Output of a DFT surrogate (not simulated directly)

Compound & Space group & Theory & Remark & Result \\
\hline
Zn0.9375Cd0.0625S0.375Se0.625/GeSn (Sn fraction 0.125), coherently strained to (110)-oriented Ge & - & ML-HSE06+SOC & this method failed a lab check & conduction band offset of the second layer with respect to the first layer -0.18 eV \\
KTa0.75Nb0.25O3/Sr0.5Pb0.5Hf0.5Ti0.5O3, coherently strained to (001)-oriented NaTa0.5Sb0.5O3 & - & an ML model of a dielectric-dependent hybrid+SOC & this method failed a lab check & conduction band offset of the second layer with respect to the first layer 1.01 eV \\
CuZn(110)/Sc2Si2O7(110) interface & - & ML-r2SCAN+rVV10 & this method failed a lab check & separation work 0.61 J/m2 \\
C7H5I2O2Re & C2/m & ML-r2SCAN+rVV10 & - & valence-band hole effective mass 5.4 m₀ \\
V4C3Te & P63/mmc & ML-r2SCAN & - & intraband plasma frequency 3.05 eV \\
VSnGeCl4F4 & P-1 & ML-r2SCAN+U and HSE06 & - & ε(0) 17.9 \\
In4N2Se2S & C2/m & ML-r2SCAN & without LO-TO splitting & highest phonon wavenumber at q = 0 (without LO–TO splitting) 673 cm⁻¹ \\
a-Nb0.5Sc0.5O1.22N0.52/4H-SiC insulator-semiconductor interface & - & ML-r2SCAN with hybrid band edges & a learned potential made the glass; this method failed a lab check & conduction band offset of the insulator with respect to the semiconductor -0.71 eV \\